ScHf2O3 (P-62m) was studied in ML-r2SCAN, quasi-harmonic to first order, where its mean linear thermal expansion coefficient at 300 K from r2SCAN equals 7.1 ×10⁻⁶ K⁻¹.
Within ML-r2SCAN+rVV10, TlGaTe2 (I-42d) is found to have an average linear thermal expansion coefficient at 300 K of 14.7 ×10⁻⁶ K⁻¹.
Ti5Ge4 (P41212) was studied in ML-r2SCAN, quasi-harmonic to first order, where its mean linear thermal expansion coefficient at 300 K from r2SCAN equals 9.6 ×10⁻⁶ K⁻¹.
Within ML-r²SCAN, FeLi2Ba2SiS6 (P2_1) is found to have an average linear thermal expansion coefficient at 300 K of 16.9 ×10⁻⁶ K⁻¹.
CoB2 (R-3m) was studied in ML-r²SCAN, where its average linear thermal expansion coefficient at 300 K equals 6.6 ×10⁻⁶ K⁻¹.
Within ML-r²SCAN, AlNaSeS (C2) is found to have an average linear thermal expansion coefficient at 300 K of 18.2 ×10⁻⁶ K⁻¹.
Within ML-r²SCAN, Cr3TiN4 (Pm-3m) is found to have an average linear thermal expansion coefficient at 300 K of 6.4 ×10⁻⁶ K⁻¹.
Within ML-r2SCAN+rVV10, quasi-harmonic to first order, disodium trisulfide (Na2S3) (Imm2) is found to have a mean linear thermal expansion coefficient at 300 K from r2SCAN of 31.2 ×10⁻⁶ K⁻¹.
Within ML-r²SCAN, Re2Mn2SiGeO12 (C2/m) is found to have an average linear thermal expansion coefficient at 300 K of 6.3 ×10⁻⁶ K⁻¹.
CaThCo3B4Ru (P4/mmm) was studied in ML-r2SCAN, quasi-harmonic to first order, where its mean linear thermal expansion coefficient at 300 K from r2SCAN equals 7.7 ×10⁻⁶ K⁻¹.
Au5Tl3Sc6S8 (I-42d) was studied in ML-r²SCAN, where its average linear thermal expansion coefficient at 300 K equals 14.3 ×10⁻⁶ K⁻¹.
Ga4PtCo15 (P4/mmm) was studied in ML-r2SCAN, quasi-harmonic to first order, where its mean linear thermal expansion coefficient at 300 K from r2SCAN equals 12.7 ×10⁻⁶ K⁻¹.
YOH (P4/nmm) was studied in ML-r²SCAN, where its average linear thermal expansion coefficient at 300 K equals 10.5 ×10⁻⁶ K⁻¹.
Within ML-r²SCAN, Bi2(SO4)3 (R-3) is found to have an average linear thermal expansion coefficient at 300 K of 12.2 ×10⁻⁶ K⁻¹.
Pd2Y7S2 (Imm2) was studied in ML-r2SCAN, quasi-harmonic to first order, where its mean linear thermal expansion coefficient at 300 K from r2SCAN equals 11.8 ×10⁻⁶ K⁻¹.
Na2ZrSi2O7 (P-1) was studied in ML-r2SCAN, quasi-harmonic to first order, where its mean linear thermal expansion coefficient at 300 K from r2SCAN equals 10.8 ×10⁻⁶ K⁻¹.